Estimates, from a fitted model

For each compound: ML-estimated band-gap energy [electronvolts]; ML-estimated hardness [GPa]
Cl12 Ge2 Zr1 4.3 1.09
Na4Nd4Ti7PbO23 3.3 7.1
La4.25Ce0.75As2S9Cl3 2.5 2.11
Eu4 F5 N4 Si2 2.2 6.8
Se4 Si1 Tl2 Zn1 (Pc) 1.9 1.35
P0.01Sn0.99Se 0.9 0.64
As1 B1 Ba1 Se5 2.0 1.79
Rb2Cd2Se0.1S2.9O12 5.2 2.40